Q: What does ML-r²SCAN give for Hf4 In2 Pd3 Sb2 Sr2 (No. 38)?
A: The ΔE_f is -0.71 eV per atom.

Task: estimate the ML-r²SCAN result for Fe5 Ga6 Ni1 (No. 51).
Answer: ħω_p 2.62 eV